Surrogate-model predictions

1. SiC, N_Si + V_Si complex in the 0 charge state, 3C: ML-estimated r2SCAN kinetic barrier to long-range diffusion 6.2 eV
2. ZrO2 [P42/nmc], As migration by the vacancy mechanism, tetragonal, on O's site, paired with a vacancy of O, charge +1: ML-estimated r2SCAN energy barrier for diffusion (excluding formation) 2.11 eV
3. polar orthorhombic HfO2, In(i) with charge +1: ML-estimated HSE06 long-range migration barrier 1.78 eV
4. wurtzite BeO, Be-site Ba with an adjacent Be vacancy carrying total charge -2: ML-predicted r2SCAN diffusion barrier 2.52 eV
5. ZnTe [F-43m], Si(Zn) diffusing via V(Zn) in charge state 0, zinc-blende: estimated r2SCAN diffusion barrier 1.92 eV
6. quartz-type GeO2, B_i [0]: ML-predicted r2SCAN migration energy 2.02 eV
7. GaSb [F-43m], Pd migration by the interstitial mechanism, zinc-blende, charge 0: ML-predicted HSE06 diffusion barrier 0.36 eV
8. TiO2, diffusing Mo interstitials with charge +4, rutile: surrogate HSE06 migration energy 1.58 eV